Formula; Space group; Theory; Incompressibility [GPa]
BaAl(PO4)2; P-3m1; ML-r2SCAN; 88